# Machine-learning estimates for materials that may not exist (not first-principles results)

NdY3Zn2Ge9 in I4/mmm was studied in ML-r2SCAN meta-GGA (remark: 4f levels left out), where its predicted VBM–CBM gap equals 0.00 eV.